strontium hafnium selenide (SrHfSe₃) (Pnma, no. 62), (0 0 1)-oriented surface, from the bulk band edges by ML-r2SCAN+rVV10 => ionization potential (IP) 5.49 eV